Machine-learning estimates, not calculations

Formula  Theory  Remark  Result
MgMoN₂(0001) (P6₃/mmc) deposited on ScAl₃N₄(010) (Cm) [wurtzite (11-20)]  ML-predicted r²SCAN+rVV10  -  work of separation (WoS) 2.27 J/m²
Pb(100) (Fm3̄m) deposited on Li(100) (Im3̄m)  ML-predicted r²SCAN+rVV10  -  work of separation (WoS) 1.44 J/m²
Ti-terminated Ti₂SC(0001) (211 MAX type)–Au(001) interface  ML-predicted r²SCAN+rVV10  this method has passed no lab check, and failed one on pairs that react  interfacial cleavage energy 4.39 J/m²
TaTe₄(100) (P4/mcc) deposited on SrCN₂(011̄2) (R3̄m)  ML-predicted r²SCAN+rVV10  this method failed a lab check: work of separation  work of separation (WoS) 0.28 J/m²
Pd₃S(111) (Cmcm) deposited on Ru(0001) (P6₃/mmc)  ML-predicted r²SCAN+rVV10  -  work of separation (WoS) 3.39 J/m²
HfGe₂(010) (Cmcm) deposited on LaCd(100) (Pm3̄m)  ML-predicted r²SCAN+rVV10  -  work of separation (WoS) 3.13 J/m²
Nb₃Te(111) (Pm3̄n) deposited on SbI₃(0001) (R3̄)  ML-predicted r²SCAN+rVV10  this method failed a lab check: work of separation  work of separation (WoS) 1.56 J/m²
Rb₂Se(110) (Fm3̄m) deposited on CuGaSe₂(110) (I4̄2d)  ML-predicted r²SCAN+rVV10  -  work of separation (WoS) 0.71 J/m²
Pt(111) (Fm3̄m) deposited on CoSi(110) (P2₁3)  ML-predicted r²SCAN+rVV10  -  work of separation (WoS) 4.18 J/m²
P63/mmc Mg(10-10) on P213 CoSi(111)  ML-predicted r²SCAN+rVV10  -  work of separation (WoS) 2.72 J/m²
P213 CoSi(100) on Fm-3m InTe(100)  ML-predicted r²SCAN+rVV10  -  work of separation (WoS) 1.49 J/m²
ScGe(010) (Cmcm) deposited on Co(0001) (P6₃/mmc)  ML-predicted r²SCAN+rVV10  -  work of separation (WoS) 2.74 J/m²
Hf₅Si₃(101̄0) (P6₃/mcm) deposited on Co₂AlSi₂(112̄0) (P3̄m1)  ML-predicted r²SCAN+rVV10  -  work of separation (WoS) 3.77 J/m²
Ta₂Si(112) (CuAl2 type)–Sr(111) interface  ML-predicted r²SCAN+rVV10  this method has passed no lab check, and failed one on pairs that react  interfacial cleavage energy 1.91 J/m²
SrHfO₃(001) (Pnma) deposited on Ge(110) (Fd3̄m)  ML-predicted r²SCAN+rVV10  -  work of separation (WoS) 1.37 J/m²
Ir(110) (Fm3̄m) deposited on RhSi(111) (P2₁3)  ML-predicted r²SCAN+rVV10  -  work of separation (WoS) 4.53 J/m²
In(101) (I4/mmm) deposited on NiSb₂(110) (Pnnm)  ML-predicted r²SCAN+rVV10  -  work of separation (WoS) 1.53 J/m²
TiSi₂(010) (Fddd) deposited on W₅Si₃(110) (I4/mcm)  ML-predicted r²SCAN+rVV10  -  work of separation (WoS) 3.75 J/m²
Ta-terminated Ta₂N(0001) (ε-Fe2N type)–Mg(0001) interface  ML-predicted r²SCAN+rVV10  this method has passed no lab check, and failed one on pairs that react  interfacial cleavage energy 3.09 J/m²
NiGe(101) (Pnma) deposited on Sc₂Si₂O₇(110) (C2/m)  ML-predicted r²SCAN+rVV10  this method failed a lab check: work of separation  work of separation (WoS) 0.87 J/m²
V-terminated V₂AlC(0001) (211 MAX type)–In(101) interface  ML-predicted r²SCAN+rVV10  this method has passed no lab check, and failed one on pairs that react  interfacial cleavage energy 3.12 J/m²
ScAl₃(111) (Pm3̄m) deposited on TaSi₂(0001) (P6₄22)  ML-predicted r²SCAN+rVV10  -  work of separation (WoS) 3.4 J/m²
Pa-3 CuS2(100) on Fd-3m ZnGa2O4(110)  ML-predicted r²SCAN+rVV10  this method failed a lab check: work of separation  work of separation (WoS) 0.7 J/m²
SrRuO₃(010) (Pnma) deposited on ScAl₃(110) (Pm3̄m)  ML-predicted r²SCAN+rVV10  -  work of separation (WoS) 4.3 J/m²
P21/m Nb2Se3(10-1) on Pnma CoB(110)  ML-predicted r²SCAN+rVV10  -  work of separation (WoS) 1.59 J/m²
CaTi₂O₄(001) (Cmcm) deposited on CaPtO₃(110) (Cmcm)  ML-predicted r²SCAN+rVV10  this method failed a lab check: work of separation  work of separation (WoS) 3.64 J/m²
I41/a HfGeO4(001) on P42/mnm SnO2(100)  ML-predicted r²SCAN+rVV10  -  work of separation (WoS) 0.68 J/m²
Pd(100) (Fm3̄m) deposited on PdAs₂(110) (Pa3̄)  ML-predicted r²SCAN+rVV10  -  work of separation (WoS) 3.09 J/m²
Ni₃S₂(213̄1) (R32) deposited on Cu(111) (Fm3̄m)  ML-predicted r²SCAN+rVV10  -  work of separation (WoS) 1.8 J/m²
W₅Si₃(100) (I4/mcm) deposited on RuGe(100) (P2₁3)  ML-predicted r²SCAN+rVV10  this method failed a lab check: work of separation  work of separation (WoS) 3.38 J/m²
FeAs₂(101) (Pnnm) deposited on Cu₃TaTe₄(100) (P4̄3m)  ML-predicted r²SCAN+rVV10  -  work of separation (WoS) 1.01 J/m²
ScB₁₂(111) (Fm3̄m) deposited on TiW(100) (Fd3̄m) [bcc (100)]  ML-predicted r²SCAN+rVV10  -  work of separation (WoS) 5.65 J/m²